Surrogate-model predictions

Compound	Theory	W_sep [J m-2]
orthorhombic CrB (111)/α-Al (100)	surrogate r²SCAN+rVV10	3.1